ML estimates for possibly hypothetical materials (not calculations)

According to ML-r²SCAN, crystalline IrW/a-SiO₂ (remark: a learned potential made the glass; this method failed a lab check) has a Φm,eff of 4.70 eV.
At the ML-r²SCAN level, Mg3AgIn2 in P4/mmm shows an estimated band-gap energy of 0.00 eV.
According to ML-r²SCAN+rVV10 with HSE06 band edges, P on Te's site in InSiTe3 in P-31m (in the growth that favours it most) (remark: further charges may be stable) has a formation energy ΔEf with the Fermi level at the center of the bandgap of 1.09 eV.
According to ML-HSE06 + SOC, the In₀.₃₁₂₅Al₀.₆₈₇₅As₀.₆₈₇₅P₀.₃₁₂₅/silicon interface grown on In₀.₅Ga₀.₅As(001) (remark: this method failed a lab check) has an Ev(In₀.₃₁₂₅Al₀.₆₈₇₅As₀.₆₈₇₅P₀.₃₁₂₅) - Ev(Si) of -0.41 eV.
According to ML-HSE, the S_F defect in lithium fluoride in #19 (remark: further charges may be stable) has an ε(+1/0) − Ev of 3.71 eV.
At the ML-r²SCAN with hybrid band edges level, an a-Mg₀.₇B₀.₃O₁.₁₅ gate dielectric on molybdenum ditelluride monolayer (remark: a learned potential made the glass; this method failed a lab check) shows a ΔEc (Mg₀.₇B₀.₃O₁.₁₅ minus MoTe₂) of 2.79 eV.
At the ML-HSE level, Gd2MgZnO5 in P321 shows an estimated band-gap energy of 4.57 eV.
According to ML-HSE06 + SOC, Al0.375Ga0.625As/In0.125Ga0.875As on GaAs(001) (remark: this method failed a lab check) has an Ev(Al₀.₃₇₅Ga₀.₆₂₅As) - Ev(In₀.₁₂₅Ga₀.₈₇₅As) of -0.27 eV.